Surrogate-model predictions

crystal & symmetry & system & theory & result \\
\hline
alpha-quartz GeO2 & - & nearest-neighbor pair of Nb replacing a Ge atom and F in place of one O atom & estimated HSE06 & binding energy in the neutral charge state 2.43 eV \\
HfSiO4 & I41/amd & 1NN complex of Fe on the Hf sublattice with interstitial K & ML-predicted HSE06 & fixed-charge binding energy (q = -3) 0.35 eV \\
wurtzite GaN & - & nearest-neighbor pair of Y substituting for Ga and a Be atom occupying a Ga site & ML-HSE06 & binding energy of the neutral pair 0.36 eV \\
ZB InP & - & nearest-neighbour pair of Ga at a site normally held by P and substitutional Cd on the In site & estimated HSE06 & defect-pair binding energy for Cd_In(-1) + Ga_P(+1) → Cd_In–Ga_P(0) 0.77 eV \\
diamond cubic Si & Fd$\bar{3}$m & pair made of substitutional N and vanadium in an interstitial position & ML-HSE06 & E$_{bind}$ (positive means attraction) for Fermi energy at mid-gap 1.91 eV \\
monoclinic HfO2 & P21/c & interstitial Fe next to interstitial Ni & ML-HSE06 & binding energy for Fe_i(+1) + Ni_i(+1) → Fe_i–Ni_i(+2) 0.07 eV \\
quartz (SiO2) & P3221 & Zr_Si substitutional defect adjacent to Na on the Si sublattice & estimated HSE06 & binding energy (positive if they attract) (Fermi level at the conduction band's bottom) -0.03 eV \\
4H-SiC & - & complex of a C atom occupying a Si site and a Cl atom at an interstitial site & surrogate HSE06 & neutral binding energy 1.86 eV \\
zinc-blende GaAs & - & As at a Ga site paired with interstitial Li & ML-HSE06 & neutral-state association energy 0.32 eV \\
2H-AlN & - & Sn_Al-Fe_i pair & ML-predicted HSE06 & association energy for Sn_Al(-1) + Fe_i(0) → Sn_Al–Fe_i(-1) 0.75 eV \\
bixbyite In2O3 & - & one As atom in place of a host O atom and the Li_In substitutional defect on neighbouring sites & ML-predicted HSE06 & binding energy (positive if they attract) (As_O(+3) + Li_In(-2) → As_O–Li_In(+1)) 4.19 eV \\
antiferrodistortive SrTiO3 & - & nearest-neighbour pair of the V_Ti defect and one Li atom in an interstitial position & estimated HSE06 & binding energy at E_F = the host's own trapped hole's level 0.9 eV \\